Machine-learning estimates for real and hypothetical materials.

compound; symmetry; system; method; remark; defect formation enthalpy with the Fermi energy at midgap [eV]
Cu2BeSiSe4; I-42m, tetragonal; Li incorporated on the Be sublattice, at the chemical potential limit most favorable to the defect; ML-r2SCAN with HSE06 band edges; further charges may be stable; -0.4
Rb3InSb2; P-1, triclinic; interstitial Sb, at the chemical potential limit most favorable to the defect; ML-r2SCAN+rVV10 with HSE06 band edges; further charges may be stable; 0.9